Properties predicted by machine learning (not calculations).

According to ML-r2SCAN, PdZn$_{2}$AsO$_{6}$ [#15] has a m$_{e}$* (DOS) of 6.1 m₀. At the ML-r2SCAN level, Sb$_{2}$SiF$_{6}$ [#186] shows a m$_{e}$* (DOS) of 2.8 m₀. According to ML-r²SCAN+U, CaCo$_{3}$(P$_{2}$O$_{7}$)$_{2}$ [#14] has a m$_{e}$* (DOS) of 23.8 m₀. According to ML-r²SCAN+rVV10, Si$_{13}$H$_{19}$ClGeB$_{2}$ [#2] has a m$_{e}$* (DOS) of 2.14 m₀. At the ML-r²SCAN+U level, Sr$_{4}$CoRe$_{2}$O$_{12}$ [#166] shows a m$_{e}$* (DOS) of 2.8 m₀. According to ML-r²SCAN+rVV10, Fr2KLuCl6 [Fm-3m] has a m$_{e}$* (DOS) of 0.39 m₀. At the ML-r2SCAN level, Ba$_{2}$Tc$_{3}$Ge$_{3}$O$_{14}$ [#59] shows a m$_{e}$* (DOS) of 4.3 m₀. At the ML-r²SCAN+U+rVV10 level, InCrBr6 [C2] shows a m$_{e}$* (DOS) of 7.3 m₀. At the ML-r²SCAN+rVV10 level, Rb$_{2}$HfCl$_{4}$F$_{2}$ [#12] shows a m$_{e}$* (DOS) of 3.3 m₀. According to ML-r²SCAN+rVV10, ordered Mg$_{0.75}$Hg$_{0.25}$Te [#31] has a m$_{e}$* (DOS) of 0.195 m₀. At the ML-r²SCAN+U level, KCaCrO$_{4}$ [#62] shows a m$_{e}$* (DOS) of 6.5 m₀. According to ML-r²SCAN+U, cubic CrLaO₃ has a m$_{e}$* (DOS) of 1.86 m₀.